Crystal	Space group	Functional	Result
monoclinic Ra3YBiO6	C2/m	ML-r²SCAN	effective mass of holes 1.46 m₀
orthorhombic BaThIn7	Immm	ML-r²SCAN	unscreened plasma frequency 3.95 eV
BaZn2O3	P21/c	ML-r²SCAN	directionally averaged lattice thermal conductivity κl at 300 K for a monoisotopic composition (Peierls–Boltzmann equation, r2SCAN) 1.81 W m-1 K-1
tetragonal Ta2Ru5GaFe2	P4/mbm	ML-r²SCAN	formation energy from the elements -0.33 eV per atom